Learned estimates of DFT results (not calculations)

- Ho2Mo2C3 [C2/m], (010) surface: ML-r²SCAN E<sub>vac</sub> − E<sub>F</sub> 3.63 eV